Surrogate-model predictions

{"formula": "Cu3Au(111) on N-ended MoN(11−20) (δ-MoN structure)", "xc": "ML-r²SCAN+rVV10", "remark": "this method has passed no lab check, and failed one on pairs that react", "work of interfacial separation per unit area [J m-2]": 1.69}
{"formula": "tetragonal Nb4O5 (201)/cubic K2PtCl6 (111) junction", "xc": "ML-r²SCAN+rVV10", "remark": "this method failed a lab check: work of separation", "interface separation energy [J m-2]": 1.29}
{"formula": "cubic TbZn (100)/monoclinic Ca3V2O8 (11-2) junction", "xc": "ML-r²SCAN+rVV10", "remark": "this method failed a lab check: work of separation", "interface separation energy [J m-2]": 1.93}
{"formula": "Cmcm SrSn(001) on P-3m1 Co2AlSi2(11-20)", "xc": "ML-r²SCAN+rVV10", "interface separation energy [J m-2]": 1.62}
{"formula": "tetragonal V5Si3 (100)/orthorhombic CaTi2O4 (001) junction", "xc": "ML-r²SCAN+rVV10", "interface separation energy [J m-2]": 2.45}
{"formula": "P63/mmc C(0001) on P-62m Pd2Ge(10-10)", "xc": "ML-r²SCAN+rVV10", "interface separation energy [J m-2]": 0.58}
{"formula": "hexagonal BaAg5 (0001)/hexagonal La (0001) junction", "xc": "ML-r²SCAN+rVV10", "interface separation energy [J m-2]": 1.97}
{"formula": "cubic LaZn (110)/monoclinic Bi2Se3O10 (100) junction", "xc": "ML-r²SCAN+rVV10", "remark": "this method failed a lab check: work of separation", "interface separation energy [J m-2]": 2.57}
{"formula": "Pnma IrGe(001) on Fm-3m ThN(100)", "xc": "ML-r²SCAN+rVV10", "interface separation energy [J m-2]": 2.74}
{"formula": "hexagonal Ti2AlC (0001)/tetragonal WSi2 (101) junction", "xc": "ML-r²SCAN+rVV10", "interface separation energy [J m-2]": 4.36}
{"formula": "hexagonal Ta2GaC (0001)/orthorhombic InGaN2 (010) [wurtzite (10-10)] junction", "xc": "ML-r²SCAN+rVV10", "remark": "this method failed a lab check: work of separation", "interface separation energy [J m-2]": 3.3}
{"formula": "Pnma Cr3C(011) on I41md NbAs(103)", "xc": "ML-r²SCAN+rVV10", "interface separation energy [J m-2]": 3.58}
{"formula": "cubic RuAl (110)/hexagonal AlB2 (10-12) junction", "xc": "ML-r²SCAN+rVV10", "interface separation energy [J m-2]": 3.88}
{"formula": "cubic Al (110)/tetragonal Hf3Te2 (001) junction", "xc": "ML-r²SCAN+rVV10", "interface separation energy [J m-2]": 0.44}
{"formula": "hexagonal LaCu2 (10-10)/orthorhombic Ni2Ge (101) junction", "xc": "ML-r²SCAN+rVV10", "interface separation energy [J m-2]": 3.12}
{"formula": "tetragonal Ti2N (110)/orthorhombic FeP2 (001) junction", "xc": "ML-r²SCAN+rVV10", "remark": "this method failed a lab check: work of separation", "interface separation energy [J m-2]": 4.84}
{"formula": "tetragonal TaTe4 (100)/cubic ZrRu (110) junction", "xc": "ML-r²SCAN+rVV10", "interface separation energy [J m-2]": 1.87}
{"formula": "hexagonal TiSe (10-10)/orthorhombic RbO (013) junction", "xc": "ML-r²SCAN+rVV10", "remark": "this method failed a lab check: work of separation", "interface separation energy [J m-2]": 0.24}
{"formula": "monoclinic Pt6Si5 (001)/cubic Mo3Ge (111) junction", "xc": "ML-r²SCAN+rVV10", "interface separation energy [J m-2]": 4.31}
{"formula": "cubic CaO (100)/rhombohedral RbHoSe2 (11-20) junction", "xc": "ML-r²SCAN+rVV10", "interface separation energy [J m-2]": 0.56}
{"formula": "hexagonal Hf5Ge3 (10-10)/cubic Ge (110) junction", "xc": "ML-r²SCAN+rVV10", "remark": "this method failed a lab check: work of separation", "interface separation energy [J m-2]": 3.05}
{"formula": "hexagonal WB2 (0001)/cubic CoGa (111) junction", "xc": "ML-r²SCAN+rVV10", "interface separation energy [J m-2]": 5.03}
{"formula": "hexagonal Dy (10-11)/orthorhombic TaB (010) junction", "xc": "ML-r²SCAN+rVV10", "interface separation energy [J m-2]": 3.88}
{"formula": "Al(111) on Mo-ended Mo2B(001) (CuAl2 structure)", "xc": "ML-r²SCAN+rVV10", "remark": "this method has passed no lab check, and failed one on pairs that react", "work of interfacial separation per unit area [J m-2]": 4.16}